Surrogate-model predictions

HZO in Pc, monoclinic, complex formed by a manganese interstitial defect and zinc incorporated on the hafnium sublattice, long-range-ordered alloy by estimated HSE06 → binding energy (positive if they attract) (Zn_Hf(0) + Mn_i(+5) → Zn_Hf–Mn_i(+5)) 2.25 eV
wurtzite GaN in P63mc, Ag on Ga's site next to Zn on Ga's site by ML-estimated HSE06 → binding energy (positive if they attract) (Fermi level at the valence band's top) 0.49 eV
ferroelectric orthorhombic hafnium oxide, hafnium divacancy by ML-HSE06 → binding energy (positive if they attract) (v_Hf(0) + v_Hf(0) → v_Hf–v_Hf(0)) 1.51 eV
α-Al2O3 in R-3c, Ge on Al's site next to Nb on Al's site by ML-predicted HSE06 → binding energy (positive if they attract) (between neutral defects) 0.98 eV
3C-silicon carbide, complex formed by a copper interstitial defect and a copper interstitial defect by ML-HSE06 → binding energy (positive if they attract) (between neutral defects) 1.19 eV
wurtzite AlN in P63mc, Ge on Al's site next to interstitial K by ML-HSE06 → binding energy (positive if they attract) (Ge_Al(+1) + K_i(+1) → Ge_Al–K_i(+2)) -0.52 eV
monoclinic ZrO2 in P21/c, interstitial Cl next to interstitial F by estimated HSE06 (remark: shallow levels aren't counted) → transition level above valence band (0/-1) 2.78 eV
IGZO in P2/m, monoclinic, complex formed by scandium incorporated on the indium sublattice and niobium incorporated on the indium sublattice, long-range-ordered alloy by ML-predicted HSE06 → binding energy (positive if they attract) (between neutral defects) 0.17 eV
gallium arsenide, vacancy-mediated chlorine diffusion on the arsenic sublattice, charge state -1 by surrogate r2SCAN → migration barrier 2.78 eV
silicon, complex formed by a manganese interstitial defect and a chlorine interstitial defect by ML-HSE06 → binding energy (positive if they attract) (Cl_i(+1) + Mn_i(+1) → Cl_i–Mn_i(+2)) 0.53 eV